Estimated by a model fitted to DFT

Calculations on the nearest-neighbour configuration of P on the Ga sublattice and the Mg_Ga substitutional defect in wurtzite GaN with ML-HSE06 yield a defect-pair binding energy for Mg_Ga(-1) + P_Ga(+2) → Mg_Ga–P_Ga(+1) of 1.06 eV.

With surrogate HSE06, we obtain for a complex of a substitutional hafnium impurity and the vanadium interstitial in Si-I a binding energy E_b (Fermi level at the valence band maximum, isolated defects minus complex) of 0.42 eV.

Calculations on the V_As defect and K on the B sublattice on neighbouring sites in zinc-blende BAs with ML-predicted HSE06 yield a fixed-charge binding energy (q = 0) of 3.72 eV.

With ML-estimated HSE06, we obtain for the B-on-Hf substitution immediately neighbouring Nb occupying one Hf site in monoclinic HfO2 a binding energy (positive if they attract) (between neutral defects) of 3.34 eV.

With ML-predicted HSE06, we obtain for an extra, interstitial cobalt atom beside tin replacing a cerium atom in ceria (CeO2) [Fm-3m] (remark: shallow levels aren't counted) a +4/+3 level, VBM-referenced of 0.61 eV.

Calculations on the nearest-neighbour pair of the N_S substitutional defect and Ge at a site normally held by Mo in 2H-MoS2 with ML-HSE06 yield an energy gain upon Ge_Mo(0) + N_S(-1) → Ge_Mo–N_S(-1) of 0.22 eV.

Calculations on Ti(i) in charge state +3 in Si2N2O (orthorhombic) with ML-HSE06 yield an energy barrier for diffusion (excluding formation) of 1 eV.

Calculations on vacancy-mediated Cd_In (V_In partner) carrying total charge -4 in zinc-blende InP with estimated r2SCAN yield a migration enthalpy of 1.76 eV.

Calculations on the Si-on-Hf substitution in the first coordination shell of substitutional Cl on the O site in zircon-type HfSiO4 with ML-predicted HSE06 yield a binding energy (positive if they attract) (Cl_O(+1) + Si_Hf(0) → Cl_O–Si_Hf(+1)) of 1.25 eV.

Calculations on Be in interstitial configuration [+2] in SnO (tetragonal) with estimated HSE06 yield a diffusion barrier of 0.76 eV.

Calculations on Pt at a C site paired with interstitial Fe in 3C-SiC [F-43m] with estimated HSE06 yield a complex binding energy with E_F at mid-gap of 1.19 eV.

With estimated r2SCAN, we obtain for the Pt interstitial [0] in wurtzite BeO an energy barrier for diffusion (excluding formation) of 0.99 eV.

With surrogate HSE06, we obtain for silver replacing an aluminum atom paired with iron in place of one aluminum atom in 2H-AlN (remark: shallow levels aren't counted) a -1/-2 level relative to the VBM of 2.37 eV.

With ML-estimated HSE06, we obtain for Ba occupying one Zn site as a nearest neighbour of O occupying one Se site in zinc-blende ZnSe an equilibrium binding energy at the conduction band's bottom of 0.79 eV.

With surrogate HSE06, we obtain for the nearest-neighbour pair of Zn at a site normally held by Al and Fe occupying one Al site in α-Al2O3 (remark: shallow levels aren't counted) a +2/+1 level relative to the VBM of 0.2 eV.

Calculations on a nearest-neighbor pair of a Li interstitial and a W atom occupying a Ga site in β-Ga2O3 with ML-estimated HSE06 (remark: shallow levels aren't counted) yield a thermodynamic charge transition level (+3/+2) from the valence band of 2.05 eV.

With ML-HSE06, we obtain for the Si_B-Zr_B complex in cubic BN (remark: shallow levels aren't counted) a transition level above valence band (+1/0) of 4.25 eV.

Calculations on substitutional Ge on the Zr site and F at a site normally held by O side by side in Hf0.5Zr0.5O2 in hafnia's polar orthorhombic form, with Hf and Zr in alternate (001) planes with ML-predicted HSE06 yield a binding energy (positive if they attract) (F_O(+1) + Ge_Zr(-2) → F_O–Ge_Zr(-1)) of 0.72 eV.

With ML-HSE06, we obtain for Mg on Si's site next to Mn on Si's site in β-Si3N4 an association energy for Mg_Si(-1) + Mn_Si(0) → Mg_Si–Mn_Si(-1) of 1.38 eV.

Calculations on a complex of Zn substituting for Ge and interstitial Cr in rutile GeO2 [P42/mnm] with estimated HSE06 yield a binding energy (attraction positive) for Zn_Ge(-2) + Cr_i(+3) → Zn_Ge–Cr_i(+1) of 3.4 eV.

With ML-estimated HSE06, we obtain for the Li-on-In substitution paired with one O atom in an interstitial position at nearest-neighbour distance in c-In2O3 a binding energy evaluated at mid-gap of 2.09 eV.

With estimated HSE06, we obtain for Ge on Si's site next to interstitial Li in alpha-quartz SiO2 (remark: shallow levels aren't counted) a +1/-1 level, VBM-referenced of 5.45 eV.

Calculations on the F-on-O substitution next to a single P atom replacing O in hexagonal La2O3 [P-3m1] with ML-HSE06 yield a binding energy for F_O(+1) + P_O(+7) → F_O–P_O(+8) of -0.81 eV.

With ML-r2SCAN, we obtain for Lu_i in charge state +3 in GaP (zinc-blende) a diffusion barrier of 1.73 eV.